non-crystalline (WO3)0.647(Al2O3)0.102(La2O3)0.096(SiO2)0.156; ML-r²SCAN+rVV10 (remark: a learned potential made the glass); elastic modulus: 45.0 GPa
non-crystalline Ge55B45 (density 2.467 g/cm³); ML-r²SCAN+rVV10 (remark: a learned potential made the glass); elastic modulus: 151 GPa
non-crystalline (SnO2)0.57(SiO2)0.355(In2O3)0.075; ML-r²SCAN+rVV10 (remark: a learned potential made the glass); elastic modulus: 96 GPa
non-crystalline C48Te52 (density 2.481 g/cm³); ML-r²SCAN+rVV10 (remark: a learned potential made the glass); elastic modulus: 61 GPa
amorphous Co61B30Sc9; ML-r2SCAN meta-GGA (remark: a learned potential made the glass; the modulus is about 15% above a fully relaxed glass's); elastic modulus: 184 GPa
amorphous C57H38Si5 at 2.568 g/cm³; ML-r²SCAN+rVV10 (remark: a learned potential made the glass); elastic modulus: 333 GPa
amorphous Si44Sr35P21 oxide; ML-r²SCAN+rVV10 (remark: a learned potential made the glass); elastic modulus: 55 GPa
amorphous Co63Ni16Si14P7; ML-r2SCAN meta-GGA (remark: a learned potential made the glass; the modulus is about 15% above a fully relaxed glass's); elastic modulus: 158 GPa